- strontium zirconium nitride SrZr2N3 (space group P-3m1), (01-13)-oriented surface: ML-GGA-PBEsol work function 2.23 eV
- intermetallic La3Au2Ga3 (space group I4): ML-r²SCAN ΔH_f -0.78 eV per atom
- Zr4SiSn2C(201) surface (space group Cmme): ML-r²SCAN surface formation energy 1.47 J m-2
- SrTe2MoPt (space group P4/mmm): ML-r²SCAN plasma frequency ω_p 2.97 eV
- SrCa3Pd (space group Pmn21), Pd and Sr on each other's sites, charge: 0: ML-r²SCAN energy cost of swapping two nearby atoms 2.48 eV
- ordered GaP0.125As0.875 (space group F-43m), As_P + P_As antisite pair, charge: 0: ML-r²SCAN energy cost of swapping two nearby atoms -0.10 eV
- amorphous Si48Al47Y5 oxide: ML-r²SCAN (remark: a learned potential made the glass) estimated bandgap energy with band tails included 4.56 eV
- Ti3Au on top of diamond (110): ML-r2SCAN with HSE06 band edges (remark: this method failed a lab check) φ_Bn 4.34 eV
- Ir2InGa2 (space group Cmmm): ML-r²SCAN bulk modulus 161 GPa
- intermetallic Pd2Ni3 (space group P-3m1), Ni interstitial migration, path: the easiest: ML-r2SCAN on a learned potential's paths diffusion energy barrier 0.38 eV
- scandium gallium nitride Sc2GaN (space group Cmcm): ML-r²SCAN plasma frequency ω_p 3.34 eV
- strontium gold zinc telluride SrAuZnTe3 (space group P2_1/m): ML-r2SCAN+rVV10 plasma frequency ω_p 2.07 eV
- Zr8NiBiP3Os3(20-21) surface (space group P-6m2): an ML model of the study of adsorption in HSE06 (starting from r2SCAN+rVV10's structures) ΔE_H* (HSE06) -1.26 eV
- cadmium bismuth oxide CdBi2O4 (space group R-3m): ML-r2SCAN+rVV10 electron effective mass 1.12 m_0
- amorphous MoHfSiN (atomic ratio Mo:Hf:Si:N = 31:17:45:7): ML-r²SCAN (remark: a learned potential made the glass) density ρ 8.17 g/cm3
- Si/Si0.71875Ge0.28125 on Si0.40625Ge0.59375(001): ML-HSE06 + SOC (remark: this method failed a lab check) conduction band offset E_c(Si0.71875Ge0.28125) − E_c(Si) 0.24 eV
- silver phosphide AgP15 (space group P-1), Mo substitutional on P: an ML model of the study of a defect (r2SCAN+rVV10, against HSE06's band edges) (remark: further charges may be stable) defect formation energy E_f (E_F at midgap, most favorable chemical potentials) 4.19 eV
- lanthanum beryllium aluminum oxide La2BeAl2O7 (space group P-42_1m): ML-r²SCAN bulk modulus 140 GPa
- Ag2SnOS2 (space group Cmc2_1): ML-r2SCAN and r2SCAN+rVV10 static dielectric constant 11.7
- intermetallic FeCo3Ir10Ru6 (space group P2_1/m): ML-r²SCAN bulk modulus 317 GPa
- Y5Hf2Ni4Sn4 (space group I4/m): ML-LDA modulus of elasticity in shear 44.1 GPa
- silver beryllium manganese selenide Ag2BeMnSe4 (space group I-4), neutral Se vacancy, selenium chemical potential at its upper limit: ML-HSE06+D3 formation enthalpy 1.49 eV
- chromium molybdenum oxide Cr3MoO6 (space group Cmcm): ML-r2SCANh static dielectric constant 11.9
- LaAl3SiC4 (space group C2/m): ML-r²SCAN ΔH_f -0.27 eV per atom
- amorphous CrZnN (atomic ratio Cr:Zn:N = 52:12:36): ML-r²SCAN (remark: a learned potential made the glass; the modulus is about 15% above a fully relaxed glass's) Young's modulus E 132 GPa
- intermetallic ScRhZn (space group Cmcm): ML-HSE ΔH_f -0.77 eV per atom
- interface of GaAs1−xPx (x = 0.8125) with AlAs, (001) orientation, at the in-plane lattice constant of InP: ML-HSE06 + SOC (remark: this method failed a lab check) valence band offset E_v(GaAs0.1875P0.8125) − E_v(AlAs) 0.42 eV
- interface between B0.6Sc0.4O1.5 and WS2 monolayer: ML-r2SCAN with hybrid band edges (remark: a learned potential made the glass; this method failed a lab check) conduction band discontinuity (B0.6Sc0.4O1.5 relative to WS2) 2.40 eV
- Sc4O3N2(001) surface (space group Cmcm): ML-r²SCAN valence band maximum below the vacuum level 5.12 eV
- MoC (10-10) (P-6m2)/AgGaTe2 (101) (I-42d): ML-r2SCAN+rVV10 with HSE06 band edges (remark: this method failed a lab check) φ_Bn 0.54 eV
- beryllium sulfide (space group P6_3mc): ML-HSE06 with spin-orbit coupling where it matters, averaged at 300 K HSE06 mean hole effective mass m_h* 0.80 m_0
- Rh2MnBi (space group I4/mmm), (101) surface: ML-r²SCAN work function 4.07 eV